Compound, Method, Remark, Formation energy relative to the pure elements [eV per atom]
a-Hf0.75Si0.11Nb0.09Sn0.05O2.045, ML-r²SCAN+rVV10, a learned potential made the glass, -3.45
"a-Si–C–H (9 at.% Si, 80 at.% C and 11 at.% H, mass density 2.895 g cm⁻³)", ML-r²SCAN+rVV10, a learned potential made the glass, 0.53
a-B22Co74S4, ML-r2SCAN, a learned potential made the glass, 0.00
a-Zn0.6Al0.4O1.2, ML-r²SCAN+rVV10, a learned potential made the glass, -2.30